Estimated by a model fitted to DFT

According to ML-r2SCAN+rVV10, Fm-3m BaF2(111) on R-3m RbSmSe2(0001) has an ideal work of separation of 0.24 J/m2. According to ML-r2SCAN+rVV10, P63/mmc Os(10-10) on Pnma YF3(010) (remark: this method failed a lab check: work of separation) has an ideal work of separation of 0.47 J/m2. At the ML-r2SCAN+rVV10 level, HfC(100)/Mg<sub>3</sub>Sb<sub>2</sub>(0001) (remark: this method failed a lab check: work of separation) shows an ideal work of separation of 1.08 J/m2. According to ML-r2SCAN+rVV10, Cmcm CaTi2O4(001) on Im-3m Fe(100) has an ideal work of separation of 2.51 J/m2. At the ML-r2SCAN+rVV10 level, Bi<sub>2</sub>Te<sub>2</sub>S(0001)/SrS(100) shows an ideal work of separation of 0.34 J/m2. According to ML-r2SCAN+rVV10, R3m NiS(11-20) on Pm-3m Cu3Au(100) has an ideal work of separation of 2.22 J/m2. At the ML-r2SCAN+rVV10 level, Ia-3 Pr2O3(110) on Pnma LaGaO3(001) shows an ideal work of separation of 1.63 J/m2. At the ML-r2SCAN+rVV10 level, Pm-3m YPt3(100) on Pnma NiSi(111) shows an ideal work of separation of 4.26 J/m2. According to ML-r2SCAN+rVV10, TmTl(111)/CaMg<sub>2</sub>Bi<sub>2</sub>(0001) (remark: this method failed a lab check: work of separation) has an ideal work of separation of 1.26 J/m2. According to ML-r2SCAN+rVV10, Ta<sub>2</sub>N(11-2-1)/LaRh<sub>2</sub>(111) has an ideal work of separation of 2.99 J/m2. At the ML-r2SCAN+rVV10 level, ZrSiSe(001)/Yb(100) shows an ideal work of separation of 1.77 J/m2. According to ML-r2SCAN+rVV10, CsICl<sub>2</sub>(10-11)/YF<sub>3</sub>(010) has an ideal work of separation of 0.2 J/m2. At the ML-r2SCAN+rVV10 level, cubic TaN(100)/NiSb<sub>2</sub>(010) shows an ideal work of separation of 1.5 J/m2. At the ML-r2SCAN+rVV10 level, SrCaGe(100)/Mg<sub>4</sub>Nb<sub>2</sub>O<sub>9</sub>(0001) shows an ideal work of separation of 1.52 J/m2. According to ML-r2SCAN+rVV10, P4/mmm FePt(001) on Pm-3m LaZn(111) has an ideal work of separation of 3.3 J/m2. At the ML-r2SCAN+rVV10 level, Ag<sub>2</sub>F(10-10)/HfSe<sub>3</sub>(001) (remark: this method failed a lab check: work of separation) shows an ideal work of separation of 0.72 J/m2. According to ML-r2SCAN+rVV10, Ba(110) bonded to orthorhombic perovskite-type LaInO<sub>3</sub>(010) (remark: this method failed a lab check: a work of adhesion's change between two substrates) has an ideal work of separation of 3.02 J/m2. At the ML-r2SCAN+rVV10 level, Ni(111) bonded to Sc-terminated aluminium diboride-type ScB<sub>2</sub>(0001) (remark: this method has passed no lab check, and failed one on pairs that react) shows an ideal work of separation of 4.52 J/m2. According to ML-r2SCAN+rVV10, Sn(100) on Nb2O5(110) (B-type pentoxide structure) (remark: this method failed a lab check: a work of adhesion's change between two substrates) has an ideal work of separation of 0.59 J/m2. At the ML-r2SCAN+rVV10 level, ThTe(110)/TiGa<sub>3</sub>(001) shows an ideal work of separation of 2.28 J/m2. At the ML-r2SCAN+rVV10 level, Nb(110) on CaMoO4(112) (scheelite structure) (remark: this method failed a lab check: a work of adhesion's change between two substrates) shows an ideal work of separation of 2.02 J/m2. According to ML-r2SCAN+rVV10, UO<sub>2</sub>F<sub>2</sub>(0001)/HfS<sub>2</sub>(0001) has an ideal work of separation of 0.18 J/m2. According to ML-r2SCAN+rVV10, YNi<sub>2</sub>(111)/Ta(100) has an ideal work of separation of 3.41 J/m2. At the ML-r2SCAN+rVV10 level, CoGa<sub>3</sub>(111)/FeNi(101) shows an ideal work of separation of 3.08 J/m2. According to ML-r2SCAN+rVV10, CoSi<sub>2</sub>(111)/BaPdS<sub>2</sub>(110) (remark: this method failed a lab check: work of separation) has an ideal work of separation of 0.76 J/m2. At the ML-r2SCAN+rVV10 level, ZnO(10-10)/AlN(0001)B shows an ideal work of separation of 3.27 J/m2. According to ML-r2SCAN+rVV10, LaRh<sub>2</sub>(111)/Pd<sub>3</sub>B(010) has an ideal work of separation of 3.48 J/m2. According to ML-r2SCAN+rVV10, Ta<sub>3</sub>AlC<sub>2</sub>(0001)/TiN(100) has an ideal work of separation of 2.86 J/m2. According to ML-r2SCAN+rVV10, RuAl(110) bonded to ilmenite-type MgTiO<sub>3</sub>(10−14) (remark: this method failed a lab check: a work of adhesion's change between two substrates) has an ideal work of separation of 1.39 J/m2. At the ML-r2SCAN+rVV10 level, Hf<sub>3</sub>Al<sub>3</sub>C<sub>5</sub>(0001)/NaHF<sub>2</sub>(01-12) (remark: this method failed a lab check: work of separation) shows an ideal work of separation of 1.08 J/m2. At the ML-r2SCAN+rVV10 level, In(101) bonded to Ga<sub>2</sub>O<sub>3</sub>(100) (β-gallia type) (remark: this method failed a lab check: a work of adhesion's change between two substrates) shows an ideal work of separation of 0.48 J/m2. According to ML-r2SCAN+rVV10, SrO(100)/K<sub>2</sub>S<sub>3</sub>(010) has an ideal work of separation of 0.47 J/m2.